According to ML-r2SCANh, a neutral missing Te atom in InScTe3 [Cmc21, orthorhombic] (Te-rich) has a formation energy of 1.66 eV.

At the ML-r2SCAN with HSE06 band edges level, a Ca-on-La substitution in KLaMo2O8 [P-3m1, trigonal] (remark: further charges may be stable) shows a transition level ε(1−/0) measured from the VBM of 1.50 eV.